Wherever a method is named below, the value is a machine-learned estimate of what it would give, not a calculation or measurement. Some random noise has been added.

What does surrogate r2SCAN give for the minimum segregation energy (interface minus semiconductor interior, at the most favourable site) of one Ni atom in an interstitial position placed at the YAs-on-SiGe(001) interface (remark: an idealized interface)? -1.4 eV.
For a system consisting of the Si-on-Ge substitution where Os meets Ge(111) (remark: an idealized interface), the surrogate r2SCAN dopant segregation energy (best interface site relative to the semiconductor interior, negative if the interface is preferred) is -0.3 eV.
The segregation energy (dopant energy at the best interface site minus that inside the semiconductor) obtained with surrogate r2SCAN for B occupying one Ge site sitting between the amorphous HfO2 film and the Ge(001) surface (remark: an idealized interface; a learned potential made the glass) is -1.8 eV.
Within the surrogate r2SCAN approximation, the solute segregation energy (energy with the dopant at its preferred interface site less that with it in the semiconductor) for one As atom in place of a host Ge atom at the Ge(110) face beneath a layer of Lu3Si5 (remark: an idealized interface) takes the value -1.61 eV.
We consider K on Si(111) with interstitial S at the interface (remark: an idealized interface), for which the surrogate r2SCAN interfacial segregation energy (energy at the preferred interface site, taking the semiconductor interior as zero) is about -4.8 eV.
For a single Mo interstitial sitting between the PtIn2 (relaxed from COD 9009697) film and the Si(111) surface (remark: an idealized interface), surrogate r2SCAN gives the bulk-to-interface transfer energy (dopant energy at the best interface site minus that in the semiconductor) as about -1.75 eV.
The segregation energy obtained with surrogate r2SCAN for the Cr_i defect at the interface of Cr3Ge (A15) on SiGe(001) (remark: an idealized interface) is -3.0 eV.
Based on surrogate r2SCAN, the interface segregation energy for a single Ga atom replacing Si at the boundary between Si(001) and a film of amorphous Tb2O3 (remark: an idealized interface; a learned potential made the glass) is estimated at -0.04 eV.
Result for the CaSi/SiGe(001) interface with interstitial Al (remark: an idealized interface), surrogate r2SCAN level, segregation energy: -1.0 eV.
The segregation energy (negative when the best interface site is more stable than a site inside the semiconductor) that surrogate r2SCAN assigns to Ga occupying one Ge site at the interface of Ge(001) with an overlayer of amorphous Ho0.7Si0.3O1.41N0.16 (remark: an idealized interface; a learned potential made the glass) is 0.0 eV.
For reference, the surrogate r2SCAN interfacial segregation energy (energy at the preferred interface site, taking the semiconductor interior as zero) for N at an interstitial site at the boundary between Ge(110) and a film of AuGa (remark: an idealized interface) is about -2.6 eV.
The short answer is that the surrogate r2SCAN interfacial segregation energy (energy at the preferred interface site, taking the semiconductor interior as zero) for the CoSi2/SiGe(110) interface with one Al atom in an interstitial position (remark: an idealized interface) is -2.11 eV.
